Surrogate-model predictions

crystal	symmetry	case	functional	migration barrier [eV]
4H-silicon carbide	-	diffusion of the H_C-Vac_C complex, q = -1	ML-predicted r2SCAN	3.43
InP	F-43m	Ru migration by the interstitial mechanism, zinc-blende, charge 0	ML-r2SCAN	0.96
diamond-cubic carbon	-	diffusion of the Bi_C-Vac_C complex, q = 0	ML-estimated HSE06	10.72
polar orthorhombic hafnia	-	diffusion of the Se_O-Vac_O complex, q = 0	surrogate r2SCAN	2.99
zinc-blende cadmium telluride	-	interstitial phosphorus diffusion, q = -1	ML-r2SCAN	0.71